Estimates, from a fitted model

For each compound: ML-estimated Debye temperature θ_D [K]; ML-estimated hardness H [gigapascals]; ML-estimated thermal conductivity κ [W/(m K)]; ML-estimated enthalpy of formation from the elements [eV/atom]; ML-estimated average atomic volume [Å³]
RbNaV$_2$O$_6$: 310, 2.5, 1.7, -2.42, 15.88
CaNdSn: 240, 2.6, 3.9, -0.78, 30.5
IrIn2.9Zn0.1: 240, 4.0, 2.4, -0.28, 22.0
MnS$_{0.01}$O$_{2.15}$H$_{0.32}$: 490, 10, 4.1, -1.78, 10.23
ErBe$_{13}$: 890, 11, 52, -0.18, 9.48
CuRh$_2$Se$_{3.63}$Te$_{0.37}$: 190, 3.2, 1.7, -0.44, 19.33
Cu0.3Ta0.97V0.03S2: 280, 5.6, 2.4, -1.11, 18.01
NbNiGe: 390, 6.9, 10, -0.52, 14.18
LaNi$_2$Sb$_2$: 270, 3.7, 16, -0.74, 19.87
AsNa: 240, 1.7, 1.4, -0.40, 24.3
Sr$_2$Mn$_2$CuP$_2$O$_2$: 310, 5.8, 2.5, -1.62, 16.20
YBe13: 1000, 13, 59, -0.18, 9.54
BaSbRh [F-43m]: 200, 3.1, 9, -0.83, 27.8
CuP: 350, 4.2, 18, -0.13, 15.09
Sr2In2As3: 230, 2.9, 1.4, -0.86, 27.8
Lu3CeNi5Bi3As2: 240, 4.8, 1.9, -0.74, 19.65
Zr$_2$Au$_2$Pb: 200, 4.0, 11, -0.55, 20.5
Sr$_3$Tl$_2$S$_4$: 210, 1.3, 1.4, -1.70, 28.3
Ca$_{0.9}$Eu$_{0.1}$Co$_{1.86}$As$_2$: 270, 5.0, 14, -0.63, 16.83
PtInCu$_2$: 250, 2.9, 80, -0.27, 14.51
Ni$_2$Mn$_{1.73}$In$_{0.27}$: 370, 3.6, 37, -0.19, 12.97
GdCo$_4$Sn$_6$: 300, 5.3, 10, -0.26, 18.97
Tb$_2$Eu$_4$O: 160, 1.1, 0.9, -0.92, 33.1
Cd$_5$P$_3$O$_{12}$F: 380, 4.1, 1.9, -2.16, 12.46